Calculated results with some random noise added

According to approximate hybrid DFT (HSE06), F_C-P_C in 4H-SiC has an E_b (Fermi energy at the conduction band edge, isolated defects minus complex) of 1.79 eV.

According to approximate hybrid DFT (HSE06), C_O-N_O in orthorhombic HfO2 (space group No. 29) has an E_b ((C_O–N_O)[0] formed from C_O[+] + N_O[-], isolated defects minus complex) of 2.11 eV.

At the approximate hybrid DFT (HSE06) level, As_N-Mg_Ga in GaN (remark: As_N–Mg_Ga can rearrange into a lower defect) shows an E_b ((As_N–Mg_Ga)[0] formed from As_N[+] + Mg_Ga[-], isolated defects minus complex) of 0.69 eV.

According to approximate hybrid DFT (HSE06), As on Si's site next to Ga on Si's site in alpha-quartz SiO2 (space group P3221) has an E_b (Fermi energy at the conduction band edge, isolated defects minus complex) of -1.32 eV.

At the approximate hybrid DFT (HSE06) level, Ga_Hf-N_O in monoclinic HfZrO4 (space group No. 7) (ordered mixed crystal) shows an E_b ((Ga_Hf–N_O)[3+] formed from Ga_Hf[-] + N_O[4+], isolated defects minus complex) of 2.81 eV.

According to approximate hybrid DFT (HSE06), Ga_As-Mg_Ga in GaAs has an E_b (Fermi energy at the conduction band edge, isolated defects minus complex) of -0.61 eV.